Rough figures, taken from calculations and perturbed at random.

If approximate hybrid DFT (HSE06) is used for vacancy-assisted diffusion of substitutional carbon on oxygen sites in silicon dioxide (P3221, α-quartz, -2 charge state) (remark: The r2SCAN search in the smaller supercell gave a path whose top lies 0.4 eV above this path's highest saddle in that same cell; In r2SCAN a form with the empty site further from the guest, or the host further rearranged, lies up to 0.8 eV below the lowest compact form; The r2SCAN search in 72 sites also met a path whose top is at only about 4.2 eV; The lowest form's or the saddle's largest moves, in the smaller cell and then in HSE06, add up to over 0.8 Å, so HSE06's value is less sure), the resulting migration barrier height along [0 0 1] is 3.96 eV.
For the E_seg relative to the bulk of Sb in a void on the film side of the a-Ti0.50Si0.50/Si interface (wide sample 2, site 1, coordinated by 2 Ti and 7 Si), approximate r²SCAN (VASP, relaxed) yields -0.6 eV.
For reference, the approximate r²SCAN+rVV10 with HSE06 band edges barrier height for electrons going from Ca2Pt3O8 to ZrO2 for rhombohedral Ca2Pt3O8(0001) with a cubic ZrO2(111) overlayer is -1.19 eV.
The approximate PBE0 value of the pairing energy for Ge_Al^{+1} + S_N^{+1} -> (Ge_Al–S_N)^{+2} (isolated defects minus complex) for S_N-Ge_Al in 2H-aluminum nitride is -0.97 eV.
For the barrier height for holes going from SnSb2Te4 to PtSSe for monolayer PtSSe stacked on monolayer SnSb2Te4 (remark: this method failed a lab check: barrier for holes), the approximate r²SCAN+rVV10 with HSE06 band edges value is about 0.64 eV.
Q: What is the approximate r²SCAN+rVV10 with HSE06 band edges φBp for tetragonal ZnGa2S4(100) with a tetragonal Hf3Si2(110) overlayer (remark: this method failed a lab check: a barrier's change between two metals on one substrate)? A: 3.38 eV.
In the approximate HSE06 + SOC description of Si0.59375Ge0.375Sn0.03125/Ge0.5Si0.5 on Si0.5Ge0.5(001), the barrier height for electrons going from Si0.59375Ge0.375Sn0.03125 to Si0.5Ge0.5 is 0.12 eV.
Our approximate DFT (r2SCAN) estimate of the 3D migration energy Em (upper bound) for interstitial chlorine diffusion in stannous oxide (P4/nmm, tetragonal, -1 charge state) is 1.77 eV.
